Surrogate-model predictions

Compound & Functional & Remark & Ideal work of separation (W_sep) [J m⁻²] \\
\hline
P-62m TaN(11-20) on F-43m HfPdSn(100) & surrogate r2SCAN+rVV10 & this method failed a lab check: work of separation & 2.6 \\